Machine-learning estimates, not calculations

[ML-predicted hybrid DFT (HSE06)] 2H-MoS2 [P63/mmc], Al on Mo's site next to Be on Mo's site (remark: shallow levels aren't counted): acceptor level (0/1-) above Ev = 0.02 eV